Estimates from a network trained on simulations for materials that may not exist (not first-principles results).

[ML-r2SCAN+rVV10 shifted to the HSE06 gap] monoclinic Cs2Tm2CeS6 (space group C2/m) (remark: 4f levels left out): estimated onset above band gap = 0.30 eV
[ML-r2SCAN+U] monoclinic TlV4Si2O14 (space group P2): hole density of states mass = 10 m_e